# Learned estimates of DFT results for materials that may not exist

When a solid solution of sodium in ruthenium at a temperature of 650 K is calculated with ML-r2SCAN meta-GGA, the grain boundary segregation free energy is -0.94 eV.
When a solid solution of bromine in copper at a temperature of 600 K is calculated with ML-r2SCAN meta-GGA, the grain boundary segregation free energy is -1.13 eV.
When Cl in Au at 800 K is calculated with ML-r2SCAN meta-GGA, the grain boundary segregation free energy is -0.51 eV.
When a solid solution of zinc in silver at a temperature of 800 K is calculated with ML-r2SCAN meta-GGA, the grain boundary segregation free energy is -0.14 eV.
We ran ML-r2SCAN meta-GGA on Sr in Rh at 400 K and found that its grain boundary segregation free energy is -1.86 eV.
When Bi in hcp Co at 850 K is calculated with ML-r2SCAN meta-GGA, the grain boundary segregation free energy is -0.95 eV.
We ran ML-r2SCAN meta-GGA on a solid solution of rhodium in tantalum at a temperature of 500 K and found that its grain boundary segregation free energy is -0.61 eV.
We ran ML-r2SCAN meta-GGA on a solid solution of bromine in copper at a temperature of 700 K and found that its grain boundary segregation free energy is -1.12 eV.
When Mn in hcp Co at 400 K is calculated with ML-r2SCAN meta-GGA, the grain boundary segregation free energy is -0.23 eV.
When a solid solution of barium in rhodium at a temperature of 750 K is calculated with ML-r2SCAN meta-GGA, the grain boundary segregation free energy is -2.14 eV.
When a solid solution of nitrogen in gold at a temperature of 400 K is calculated with ML-r2SCAN meta-GGA, the grain boundary segregation free energy is -0.37 eV.
We ran ML-r2SCAN meta-GGA on a solid solution of lead in ruthenium at a temperature of 900 K and found that its grain boundary segregation free energy is -0.99 eV.
We ran ML-r2SCAN meta-GGA on a solid solution of titanium in ruthenium at a temperature of 800 K and found that its grain boundary segregation free energy is -0.28 eV.
When a solid solution of zirconium in tantalum at a temperature of 600 K is calculated with ML-r2SCAN meta-GGA, the grain boundary segregation free energy is -0.53 eV.
When a solid solution of iodine in molybdenum at a temperature of 800 K is calculated with ML-r2SCAN meta-GGA, the grain boundary segregation free energy is -1.70 eV.
We ran ML-r2SCAN meta-GGA on a solid solution of zirconium in silver at a temperature of 400 K and found that its grain boundary segregation free energy is -0.19 eV.